Within ML-r2SCAN, Ir2Si on GaSb(001) is found to have a specific interfacial energy of 0.78 J/m².

scheelite-structured HfGeO4(001) covered by Pd(001) was studied in ML-r²SCAN+rVV10 (remark: this method failed a lab check), where its interfacial work of separation equals 1.13 J/m².

double-layer NaW2O2Br6 was studied in ML-r²SCAN+rVV10 (remark: this method failed a lab check), where its work of adhesion equals 0.242 J/m².

Within ML-r2SCAN, orthorhombic Sc15Zn4Cd2SbAs2 (Cmcm) is found to have a ΔH_f of -0.57 eV/atom.

Within ML-r2SCAN, rhombohedral BaAuAgIn (R3m) is found to have an estimated band gap of 0.00 eV.

In3Al3SnS8 (C2) was studied in ML-r²SCAN+rVV10, where its modulus of rigidity equals 16.1 GPa.

orthorhombic W6Mo3Fe (Immm) was studied in ML-r2SCAN, where its ω_p equals 4.52 eV.

PdCu3(110) [Pm-3m] deposited on BiVO4(001) [Pbcn] was studied in ML-r²SCAN+rVV10 (remark: this method failed a lab check), where its interfacial work of separation equals 1.14 J/m².

Within ML-r²SCAN+U, mozartite CaMnSiO4(OH) is found to have an estimated band gap of 1.30 eV.

triclinic Ba8Si2Sn22Ru3O38 (P1) was studied in ML-HSE06, where its ε_∞ equals 5.04.

The (0001) surface of V2Re3 (R-3m) was studied in ML-r2SCAN, where its WF equals 4.12 eV.

Within ML-r2SCAN, a solid solution of sulfur in aluminum at a temperature of 400 K is found to have a GB segregation free energy of -1.10 eV.

Within ML-HSE06, monoclinic BaCa4S2O2F16 (C2/c) is found to have an estimated band gap of 5.56 eV.

glassy Al0.58Ta0.35Ti0.07O1.325N0.374 was studied in an ML model of a learned potential, where its density ρ equals 5.19 g/cm^3.

Within ML-r2SCAN, monoclinic AlNbO4(11-1) (P2/c) (from the bulk band edges) is found to have an IP of 7.79 eV.

Within ML-r2SCAN, the (110) surface of MgZrPd5Ru (P2/m) is found to have a WF of 4.42 eV.